Estimates, from a fitted model

Each compound, then its ML-estimated c lattice parameter [Å]
barium chromium fluoride (Ba5Cr3F19) (I4cm) | 8.6
KGa7 (R-3m) | 15.6
Ce3Cr2N6 (I4/mmm) | 13.4
Ca2Cr2SeH2O8 (I-4) | 9.7
intermetallic ScCo0.27Al1.73 (P6_3/mmc) | 7.3
Sr2FeO2Br2 (I4/mmm) | 17.9
Gd2NiY4Ge2 (I4/mmm) | 7.0
YMn0.3Fe1.7Si2 (I4/mmm) | 10.8
cesium yttrium fluoride (Cs5YF8) (I-4m2) | 11.4
cobalt zinc indium oxide (CoZn4InO7) (P6_3/mmc) | 17.6
sodium zinc fluoride (Na3Zn2F7) (I4/mmm) | 13.6
CaScSi4N7 (P6_3mc) | 9.7
LaAl4Si2Pd (P4/mmm) | 12.7
intermetallic Y2SnPd2 (P4/mbm) | 3.48
BaMgBi2 (I4/mmm) | 16.1
Ni8SbSn2 (R-3m) | 10.5
Rh6SmSn4 (P-6m2) | 5.5
Cs2K0.3Na0.7ScCl6 (R-3m) | 17.9
Fe2N0.477As0.159Mn0.204 (P-31m) | 4.93
strontium lithium silver arsenide (SrLi0.25Ag0.75As) (P6_3/mmc) | 10.6
Sr3AgTeSe6 (R-3c) | 8.4
MnH4C2 (I41/acd) | 9.2
SbSm2S2 (I4/mmm) | 14.5
Ba13Si6Ge8As22 (I-42m) | 10.3